Machine-learning estimates, not calculations

Within ML-predicted r2SCAN, vacancy-assisted diffusion of substitutional Mn on Hf sites in HfO2 (space group P21/c) (monoclinic, -3 charge state) is found to have a migration barrier of 3.04 eV.